LiCdIn<sub>3</sub>Bi<sub>4</sub> in No. 215 | ML-r2SCAN+rVV10 | unscreened plasma frequency: 1.07 eV
Ca2MgPt3Zn4 in P-4m2 | ML-r2SCAN | unscreened plasma frequency: 4.81 eV
Ag<sub>2</sub>RuLa in No. 129 | ML-r2SCAN | unscreened plasma frequency: 3.97 eV
Hf<sub>2</sub>Ge in No. 162 | ML-r2SCAN | unscreened plasma frequency: 3.16 eV
Zn<sub>8</sub>Cr<sub>3</sub>Co<sub>2</sub>Ir<sub>3</sub> in No. 40 | ML-r2SCAN | unscreened plasma frequency: 2.33 eV
Sc5Mg2Hf in I4/mmm | ML-r2SCAN | unscreened plasma frequency: 2.24 eV
Zr<sub>3</sub>NbN<sub>4</sub> in No. 166 | ML-r2SCAN | unscreened plasma frequency: 7.46 eV
VPd<sub>6</sub>Cu<sub>2</sub> in No. 12 | ML-r2SCAN | unscreened plasma frequency: 3.11 eV
Rh<sub>4</sub>CoZn in No. 123 | ML-r2SCAN | unscreened plasma frequency: 5.25 eV
Y<sub>4</sub>Ga<sub>2</sub>Ir<sub>2</sub>O in No. 14 | ML-r2SCAN | unscreened plasma frequency: 2.21 eV
Lu<sub>7</sub>Zr<sub>8</sub>N<sub>16</sub> in No. 63 | ML-r2SCAN | unscreened plasma frequency: 3.16 eV
CaBe<sub>2</sub>GaNi<sub>2</sub>S<sub>6</sub> in No. 191 | ML-r2SCAN | unscreened plasma frequency: 1.76 eV
Sr4FeCuAg5Ge5 in P3m1 | ML-r2SCAN | unscreened plasma frequency: 3.26 eV
Y<sub>10</sub>Ni<sub>3</sub>Pt<sub>2</sub>Rh<sub>15</sub> in No. 5 | ML-r2SCAN | unscreened plasma frequency: 2.58 eV
Ag<sub>6</sub>Sn<sub>7</sub>Au<sub>7</sub> in No. 8 | ML-r2SCAN | unscreened plasma frequency: 4.96 eV
Ti<sub>3</sub>RhGa<sub>3</sub>Ge<sub>2</sub> in No. 189 | ML-r2SCAN | unscreened plasma frequency: 2.14 eV
VRh<sub>6</sub>Sb in No. 123 | ML-r2SCAN | unscreened plasma frequency: 4.28 eV
PbZr<sub>4</sub>N<sub>3</sub> in No. 194 | ML-r2SCAN | unscreened plasma frequency: 4.38 eV
Ti3NiN in Cmcm | ML-r2SCAN | unscreened plasma frequency: 3.01 eV
Pt<sub>14</sub>Ir<sub>4</sub>Al<sub>4</sub>LuCa in Fm-3m | ML-r2SCAN | unscreened plasma frequency: 3.07 eV
gallium(II) sulfide in No. 225 | ML-r2SCAN, from the Fermi surface | directionally averaged Drude plasma energy: 7.28 eV
calcium digermanide in No. 63 | ML-r2SCAN | unscreened plasma frequency: 4.90 eV
ScIn3Pt4Au8 in I-4m2 | ML-r2SCAN | unscreened plasma frequency: 4.85 eV
LaSi<sub>2</sub>Ge<sub>2</sub>Au<sub>2</sub> in No. 102 | ML-r2SCAN | unscreened plasma frequency: 4.35 eV
Y<sub>2</sub>Mg<sub>3</sub>Pd<sub>2</sub> in No. 12 | ML-r2SCAN | unscreened plasma frequency: 3.99 eV
K<sub>2</sub>SrTi<sub>5</sub>VGa<sub>6</sub>Fe in No. 139 | ML-r2SCAN | unscreened plasma frequency: 2.11 eV
Y<sub>8</sub>AsP<sub>3</sub>S<sub>4</sub> in No. 42 | ML-r2SCAN+rVV10, from the Fermi surface | directionally averaged Drude plasma energy: 4.61 eV
Mg<sub>5</sub>PdIn<sub>4</sub> in No. 123 | ML-r2SCAN | unscreened plasma frequency: 7.91 eV
BaZn<sub>6</sub>Ge<sub>2</sub> in No. 123 | ML-r2SCAN | unscreened plasma frequency: 5.44 eV
Zr<sub>2</sub>Be<sub>3</sub>NiGe<sub>4</sub> in No. 129 | ML-r2SCAN | unscreened plasma frequency: 3.55 eV
Pd<sub>5</sub>AgAu<sub>6</sub> in No. 65 | ML-r2SCAN | unscreened plasma frequency: 5.94 eV
Hf<sub>5</sub>Ru<sub>4</sub>Al in No. 123 | ML-r2SCAN | unscreened plasma frequency: 2.91 eV